Properties predicted by machine learning (not simulated directly)

| Formula | Symmetry | System | Theory | Remark | Result |
|---|---|---|---|---|---|
| ZrNi2Ga/Si(110) Schottky contact, with segregated N | - | - | ML-r²SCAN with HSE06 band edges | this method failed a lab check | hole barrier 0.69 eV |
| orthorhombic Ra4YWO8 | No. 31 | (100)-oriented surface | ML-r²SCAN+U | - | tensile surface stress averaged over directions 0.50 N/m |
| hexagonal Sr5(PO4)3F | No. 176 | evaluated at temperature T = 300 K | ML-r2SCAN | - | four phonon percent of heat carrying phonons scattering 19.1 |
| double perovskite Sr2DyRuO6 | - | - | ML-r²SCAN+U and HSE06 | - | electronic polarisability 18.3 Å³ per formula unit |
| amorphous Co76B15Hf9 | - | - | ML-r2SCAN | a learned potential made the glass | mean coordination 12.2 |
| hexagonal LaSn2Zn6 | No. 191 | - | ML-r2SCAN | - | Debye temperature 253 K |
| monoclinic K2Ba10ZrCu2Sb16S39 | No. 4 | - | ML-r2SCAN | - | refractive index 2.66 |
| monoclinic KNaSi2O5 | No. 4 | evaluated at temperature T = 300 K | ML-r2SCAN | - | frequency below which heat is carried (50%) 82.5 cm-1 |
| rhombohedral Au2SrP | No. 166 | - | ML-r2SCAN | - | interband ε2 (5 eV) 6.21 |
| orthorhombic Cu3TaTe2S2 | No. 35 | - | ML-r2SCAN | - | birefringence 0.171 |
| molybdenum disilicide-type WSi2(101)–Cd(0001) interface | - | - | ML-r²SCAN+rVV10 | - | spacing 2.26 Å |
| orthorhombic Sr4TiRuO8 | No. 65 | - | ML-r²SCAN + spin-orbit coupling | - | r2SCAN gap with the coupling 0.51 eV |
| monoclinic AgBO2 | No. 15 | (13-1)-oriented surface | ML-r²SCAN+rVV10 | - | predicted gap at face 1.68 eV |
| cubic K2HgNi(NO2)6 | No. 202 | - | ML-r²SCAN+U and HSE06 | - | highest polar longitudinal frequency 1426 cm-1 |
| orthorhombic SrBaSnO4 | No. 74 | evaluated at temperature T = 300 K | ML-r2SCAN | - | lattice thermal conductivity in 100 nm grains 2.74 W/(m K) |
| Al6CoPd3Rh2 | P4/mmm | - | ML-r2SCAN | - | size of the spin polarisation at Fermi level 1.2 % |
| monoclinic Sn3Co2Se8 | No. 12 | - | ML-r2SCAN | - | states at Fermi level 0.119 per eV per atom |
| orthorhombic AsH4Ti(HPO4)F | No. 62 | - | ML-r²SCAN+rVV10 shifted to the HSE06 gap | - | refractive index at 589 nm 1.86 |
| LuBiS3 | P21/m | - | ML-r²SCAN+rVV10 shifted to the HSE06 gap | - | birefringence at 589 nm 0.28 |
| monoclinic BaLu2La4O10 | No. 14 | Mg replacing Lu, at the allowed chemical potentials that minimize its formation energy | ML-r²SCAN with HSE06 band edges | further charges may be stable | formation energy with Fermi level at valence band top (charge +2) 0.33 eV |
| triclinic C11H9Cl2IO5 | No. 2 | - | ML-r²SCAN + spin-orbit coupling | - | r2SCAN gap with the coupling 2.78 eV |
| GaZrTe2 | R-3m | - | ML-r²SCAN+rVV10 | - | interband ε2 (1 eV) 11.3 |
| hexagonal LaIr6Ge3Ga | No. 187 | - | ML-r2SCAN | - | lowest plasmon 18.9 eV |
| tetragonal La2CoAgZn | No. 123 | - | ML-r2SCAN | - | least unscreened plasma energy over polarisations 3.02 eV |